Rough figures, taken from calculations and perturbed at random

Calculations on interstitial H neighboring interstitial O in monoclinic ZrO$_{2}$ (P2$_{1}$/c, #14) with approximate HSE06 yield a transition level ε(2+/+) measured from the VBM of -0.05 eV.
Calculations on C on O's site next to Ca on Hf's site in monoclinic HfO2 (P21/c) with approximate HSE06 (remark: the host may rearrange around C_O–Ca_Hf(+4)) yield a transition level ε(4+/2+) measured from the VBM of 2.79 eV.
With approximate HSE06, we obtain for a substitutional B impurity at the Si site neighboring the O vacancy in hafnon (HfSiO$_{4}$) (remark: B_Si–v_O(-4) has rearranged away from the named sites; some electrons of B_Si–v_O(-4) may be the host's own; B_Si–v_O(-4) may not be converged) a transition level ε(-/4-) measured from the VBM of 6.91 eV.
With approximate HSE06, we obtain for Al on Si's site next to C on O's site in α-quartz SiO2 (P3221) (remark: Al_Si–C_O(0) has rearranged away from the named sites) a transition level ε(+/0) measured from the VBM of 2.82 eV.